# Estimates from a network trained on simulations for possibly hypothetical materials

Ga4AlK3SiO11 in P-1, no. 2, As substituting for Si (As_Si), in the growth that favours it most; ML-r2SCAN with HSE06 band edges (remark: further charges may be stable); formation energy with the Fermi level at midgap: 0.4 eV